Machine-learning estimates, not calculations

compound	system	theory	hopping barrier for long-range diffusion [eV]
HfO2	O-site Se with an adjacent O vacancy in charge state +2, monoclinic	ML-estimated HSE06	2.71